Estimates for ideal, clean interfaces

estimated r²SCAN+rVV10 predicts that Cmcm Ta3N5(001) on P-3m1 ZrSe2(0001) has a work of separation W_sep of 0.56 J/m².